Surrogate-model predictions

Crystal	Theory	Remark	Result
FePt(101)/Cu2O(110) interface	surrogate r2SCAN+rVV10	this method failed a lab check: work of separation	work per unit area to separate the interface into two free surfaces 2.12 J/m²
AlInAs2(112) [zincblende (110)]/Ba2BiSbO6(10-14) interface	surrogate r2SCAN+rVV10	-	work per unit area to separate the interface into two free surfaces 1.24 J/m²
Sc(0001) in contact with HfC(001) (rock salt type)	surrogate r2SCAN+rVV10	this method has passed no lab check, and failed one on pairs that react	reversible work per unit area to separate the interface into two free surfaces 2.81 J/m²
Zr(0001) in contact with Al-ended Nb2AlC(0001) (211 MAX type)	surrogate r2SCAN+rVV10	this method has passed no lab check, and failed one on pairs that react	reversible work per unit area to separate the interface into two free surfaces 3.67 J/m²
Au(110)/LiB3O5(100) interface	surrogate r2SCAN+rVV10	this method failed a lab check: work of separation	work per unit area to separate the interface into two free surfaces 0.63 J/m²
WTe2(001)/InSb(111)A interface	surrogate r2SCAN+rVV10	this method failed a lab check: work of separation	work per unit area to separate the interface into two free surfaces 0.32 J/m²
NdTe(100)/La2O2S(01-11) interface	surrogate r2SCAN+rVV10	this method failed a lab check: work of separation	work per unit area to separate the interface into two free surfaces 0.67 J/m²
Zr2Ni(110)/Er(0001) interface	surrogate r2SCAN+rVV10	-	work per unit area to separate the interface into two free surfaces 3.04 J/m²